The following values are all machine-learning estimates of the named functional's results, rather than calculations or measurements. Some random noise has been added.

System: N at a site normally held by Ge at an interface site in the La/Ge(111) stack (remark: an idealized interface); functional: surrogate r2SCAN; dopant segregation energy (best interface site relative to the semiconductor interior, negative if the interface is preferred): -3.20 eV.
Q: What is the surrogate r2SCAN relaxed work of adhesion for La(111) on Ti-ended TiB2(0001) (aluminium diboride structure) with 1.50 ML of C where the two meet (remark: not checked against measurements)? A: about 3.87 J/m².
In surrogate HSE06, the interstitial-to-cluster binding energy associated with an extra Hf atom between lattice sites trapped by a vacant site bordered by one Se in substitutional positions in Ge (remark: all defects neutral) is 3.3 eV.
What does surrogate r2SCAN give for the work of separation of the interface between Ga(010) and fluorite-type NiSi2(110) containing Cl at 4.9 atoms per nm² (remark: not checked against measurements)? 0.4 J/m2.
Checked the surrogate r2SCAN relaxed adhesion energy (work per area to split the interface, minimized over which surface keeps the impurity) for an interface holding C impurities at 3.0e14 cm⁻² between Ag(001) and Sr-ended orthorhombic perovskite-type SrHfO3(010) (remark: not checked against measurements) and got 0.1 J/m².
At the surrogate r2SCAN level, the bulk-to-interface segregation energy for an interface between NiSi (MnP type) and Ge(111) containing Na at an interstitial site (remark: an idealized interface) is -1.4 eV.
The pair binding energy (neutral charge states, negative if unbound) that surrogate HSE06 assigns to Bi at a site normally held by Al and the Nb_Al substitutional defect in adjacent positions in the AlN lattice is 0.77 eV.
At the surrogate r2SCAN level, the separation energy per unit area (after relaxation, impurity kept on the side that minimizes the energy) for a film of Cu(001) on Mo2C(111) (ζ-Fe2N structure) with Cl at 1/4 monolayer coverage at the interface (remark: not checked against measurements) is about 0.48 J/m2.
For the neutral-pair binding energy for a pair of adjacent defects in silicon comprising one Zn atom in an interstitial position and interstitial Nb, the surrogate HSE06 value is 1.1 eV.
For a single SnIn3V defect in Ge (remark: all defects neutral), we find the surrogate HSE06 cumulative binding energy to be 3.7 eV.
Surrogate HSE06 puts the association energy (energy released on pairing, with all species neutral) for Co at a site normally held by Ge immediately neighbouring a single Hf interstitial in SiGe (F-43m) at 2.18 eV.
Applied to Ga substituting for Si sitting between the NiSb film and the Si(001) surface (remark: an idealized interface), surrogate r2SCAN gives the bulk-to-interface transfer energy (dopant energy at the best interface site minus that in the semiconductor) as about -1.5 eV.
